Machine-learning estimates (not first-principles results).

Q: What does ML-hybrid DFT (HSE06) give for a cobalt substitutional on arsenic (Co_As) in orthorhombic Sr3AlAs3 (Cmce) (remark: further charges may be stable)?
A: The E(0/+) - E_VBM is 0.3 eV.

Q: What does ML-r²SCAN+rVV10 with HSE06 band edges give for 6H SiC(0001)B on Cmc21 Y3GaO6(110)?
A: The VBO (SiC relative to Y3GaO6) is 2.3 eV.

Task: estimate the ML-HSE06, on the structure from r²SCAN result for Mn3YO6 (Cmcm).
Answer: ion-clamped dielectric constant 4.8

Q: What does ML-DFT (r2SCAN) give for a single silver impurity atom in tetragonal Sn (I4/mmm)?
A: The solution enthalpy referenced to the pure solute element is 0.4 eV.

Q: What does ML-r²SCAN with HSE06 band edges give for Sr on Ba's site in Ba3SrPtO6 (R-3c) (remark: further charges may be stable)?
A: The E(0/+) - E_VBM is 0.3 eV.

Task: estimate the ML-r²SCAN+U result for the (10-10) surface of CaMnOS (P63mc).
Answer: ionization energy 4.9 eV

Task: estimate the ML-r²SCAN+rVV10 result for a Ni (100) contact to ML MoSi2N4.
Answer: unrelaxed work of separation W_sep 0.8 J m⁻²

Task: estimate the ML-DFT (r2SCAN) result for the largely disordered Lu3Pd/a-ZrO2 interface (remark: a learned potential made the glass).
Answer: unrelaxed work of separation 5.0 J m⁻²

Task: estimate the ML-r²SCAN+rVV10 result for P42/nmc HfO2(100) on P63/mmc MoSe2(0001) (remark: this method failed a lab check).
Answer: work of separation per unit area 0.5 J m⁻²

Task: estimate the ML-HSE06 with spin–orbit coupling result for the In0.25Ga0.75As0.125P0.875/InAlP (In content 31.25%) heterojunction grown on Al0.5625Ga0.4375P(001) (remark: this method failed a lab check).
Answer: CBO (In0.3125Al0.6875P relative to In0.25Ga0.75As0.125P0.875) -0.4 eV

Q: What does an ML model of a dielectric-dependent hybrid with spin–orbit coupling give for the Ba0.5Sr0.5HfO3/LaAl0.5Y0.5O3 heterojunction grown on Sr0.5Pb0.5Zr0.75Ge0.25O3(001) (remark: this method failed a lab check)?
A: The CBO (LaAl0.5Y0.5O3 relative to Ba0.5Sr0.5HfO3) is 1.1 eV.

Task: estimate the ML-DFT (r2SCAN) result for cubic Zr3Ni3Bi4 (I-43d) (temperature: 300).
Answer: isotope-pure κph at room temperature, averaged over directions (BTE, r2SCAN) 3.0 W/(m K)

Task: estimate the ML-DFT (r2SCAN) result for cubic CdCo3S4 (P-43m).
Answer: clamped-ion permittivity ε∞ computed with the r2SCAN functional 7.3

Q: What does ML-DFT (r2SCAN) give for the (01-15) surface of SrCa2Pt9 (R-3m)?
A: The surface energy is 1.5 J m⁻².

Task: estimate the ML-r²SCAN+rVV10 result for a VSe2 contact to ML ZrSe2.
Answer: unrelaxed work of separation W_sep 0.3 J m⁻²

Q: What does ML-DFT (r2SCAN) give for BaPt on amorphous ZrO2 (remark: a learned potential made the glass; this method failed a lab check)?
A: The metal gate effective work function is 3.6 eV.

Q: What does ML-DFT (r2SCAN) give for a-SiO2/a-HfO2 (oxide layer: 50% Ag + 50% Sr) (remark: a learned potential made the glass; this method failed a lab check; the HfO2 is largely crystalline)?
A: The ΔVt is -1.17 V.

Task: estimate the ML-r²SCAN+rVV10 result for amorphous As26Ga19Te30Se25 (remark: a learned potential made the glass).
Answer: formation energy -0.2 eV/atom

Task: estimate the ML-DFT (r2SCAN) result for orthorhombic Ca2Ti4Nb5FeMo4 (Amm2).
Answer: G 37 GPa

Q: What does ML-r²SCAN on a learned potential's paths give for Vac_Co migration in monoclinic Co2Bi2O5 (P21/c) (ion charge: 2, path: the easiest)?
A: The diffusion energy barrier is 1.1 eV.

Q: What does ML-hybrid DFT (HSE06) give for glassy Si0.71Ti0.29O2 (remark: a learned potential made the glass)?
A: The predicted bandgap with tail states is 4.9 eV.

Q: What does ML-hybrid DFT (HSE06) give for orthorhombic Sr3Sc5C2Cl21 (Pna21)?
A: The predicted Eg is 3.9 eV.

Task: estimate the ML-r²SCANh result for SbMo3RhO12 (C2/c).
Answer: ε(0) 10

Q: What does ML-HSE06 with spin–orbit coupling give for the GaAs/In0.5Al0.5As0.3125P0.6875 heterojunction grown on In0.1875Al0.8125P(110) (remark: this method failed a lab check)?
A: The CBO (In0.5Al0.5As0.3125P0.6875 relative to GaAs) is -0.3 eV.

Task: estimate the ML-DFT (r2SCAN) result for the Er/InAlAs2 (001) interface.
Answer: interfacial energy -2.9 J m⁻²

Task: estimate the ML-r²SCAN+rVV10 result for the Pt3Sn (111)–Ga-terminated 211 MAX-type Ti2GaC (0001) interface (remark: this method failed a lab check).
Answer: interface separation energy 3.2 J m⁻²

Task: estimate the ML-HSE06 on a learned potential's paths result for Vac_Ba migration in cubic BaSe (F-43m) (ion charge: 2, path: the easiest).
Answer: diffusion energy barrier 0.7 eV

Q: What does ML-r²SCAN+rVV10 with HSE06 band edges give for an arsenic-on-selenium antisite defect (As_Se) in orthorhombic Na3AsSe4 (Pmn21) (remark: further charges may be stable)?
A: The E(-/0) - E_VBM is 1.4 eV.

Task: estimate the ML-DFT (LDA) result for rhombohedral YScNb6N12 (R3).
Answer: G 95 GPa

Task: estimate the ML-r²SCAN+rVV10 result for Pm-3m ScPt3(111) on C2/c ZrMo2O8(20-1) (remark: this method failed a lab check).
Answer: work of separation per unit area 1.5 J m⁻²

Q: What does ML-HSE06 with spin–orbit coupling give for the InGaSb (In content 31.25%)/Si heterojunction grown on InP(001) (remark: this method failed a lab check)?
A: The CBO (Si relative to In0.3125Ga0.6875Sb) is -0.7 eV.

Task: estimate the ML-r²SCAN+rVV10 result for the Zn (0001)–rock salt-type LiCl (110) interface (remark: this method failed a lab check).
Answer: interface separation energy 0.3 J m⁻²